These calculated values have been blurred a little, so none is exact

compound; space group; system; method; remark; result
hexagonal La2O3; P-3m1; Y atom occupying a La site paired with an extra, interstitial H atom; approximate HSE06; -; +1/-1 thermodynamic level below the CBM 1.71 eV
α-quartz SiO2; -; C on the Si site next to C at a Si site; approximate HSE06; C_Si–C_Si(0) may not be converged; energy gain upon C_Si(0) + C_Si(0) → C_Si–C_Si(0) -0.86 eV
HfZrO4; Pc; single O vacancy and substitutional Al on the Hf site on neighbouring sites, an ordered alloy; approximate HSE06; -; binding energy with pair and constituents neutral 3.65 eV
HfSiO4; I41/amd; He migration by the interstitial mechanism, zircon-type, charge 0; approximate r2SCAN; -; diffusion barrier (along [0 0 1]) 0.27 eV